These calculated values have been blurred a little, so none is exact.

With the approximate DFT-HSE06 functional, the complex binding energy for E_F at the CBM (positive if bound) for a F dopant on an O site paired with a vacant Ti site (F_O–Va_Ti) in anatase (TiO₂) works out to about 1.0 eV.
For a system consisting of LiNbO₂(0001) grown on Sr₃BiN(110), the approximate r²SCAN+rVV10 work of separation is 0.9 J/m².
We report the approximate DFT-r2SCAN solute-vacancy binding energy (positive when binding is favorable) for diffusion of Ti-site Pd via Ti vacancies in Ti (P6₃/mmc, hcp) as 0.09 eV.
Here the migration barrier in all three dimensions for Ag migration by the interstitial mechanism in AlAs (F-43m, zinc-blende, charge +1) is given by approximate DFT-HSE06 as 0.25 eV.
In the case of a substitutional N impurity paired with the C self-interstitial (N_C–Cᵢ) in C (Fd3̄m), the acceptor ionization energy (−/0) from approximate DFT-r2SCAN is about 2.88 eV.
The entry for a Σ5(310) grain boundary in Mo with S in hole 1 and S in hole 3 records the approximate HSE06 (Ansatz, on a learned potential's structure, coarse mesh) average segregation energy per defect as about -2.8 eV.
Result for N_Ge or N_Si at the Si₀.₅Ge₀.₅/Ge(001) heterointerface (1.55 x 10^14 cm^-2) (remark: another sort of site lies lower; the alloy is an ordered stand-in), approximate DFT-r2SCAN level, interface segregation energy E_seg with respect to bulk Ge: -0.50 eV.
Approximate r²SCAN (VASP, relaxed, force limit: 0.01, spin orbit: False) change in electron Schottky barrier height for the Sn-for-Si substitution at plane 3, site 1 (4-fold coordinated by Si) in wide sample 7 of the a-Ti₀.₅₀Si₀.₅₀-on-Si contact: 0.0 eV.
Turning to diffusion of interstitial He in GeO₂ (P4₂/mnm, rutile, q = 0), the approximate DFT-HSE06 E_m along [0 0 1] amounts to about 0.33 eV.
Approximate DFT-r2SCAN segregation energy from bulk GaAs for the Al₀.₂₅Ga₀.₇₅As/GaAs(001) heterojunction with an interfacial Cu interstitial (1.56 x 10^14 cm^-2): about -0.09 eV.
Our approximate DFT-r2SCAN estimate of the average segregation energy per defect for a Σ5(310) grain boundary in Cu with S in hole 1 is -0.69 eV.
The approximate DFT-HSE06 E_rel (substitutional, Si atomic layer 2, main interface site = 0) for Te replacing Ge or Si at the interface between Si₀.₅Ge₀.₅ and the Si(001) substrate (1.69 x 10^14 cm^-2) (remark: the alloy is an ordered stand-in) is 0.03 eV.
For Zn replacing Ga or In at the interface of In₀.₂₅Ga₀.₇₅As grown on GaAs(001) (1.56 x 10^14 cm^-2), the energy for Ga-site substitution in the In₀.₂₅Ga₀.₇₅As interior with respect to the main interfacial site at the approximate DFT-r2SCAN level of theory is 0.0 eV.
The complex binding energy for neutral defects (positive if bound) obtained with approximate DFT-HSE06 for As on the Ga site paired with a Be dopant on a Ga site (As_Ga–Be_Ga) in GaAs is 1.4 eV.
With approximate r²SCAN+rVV10 with HSE06 band edges, the φ_Bn for Sr₂NI(101̄1) contacted by LaMg(100) (remark: this method failed a lab check: a barrier's change between two metals on one substrate) is 0.15 eV.
Turning to nickel in aluminum at 500 K, the approximate DFT-r2SCAN free energy of solute segregation to grain boundaries amounts to -0.60 eV.
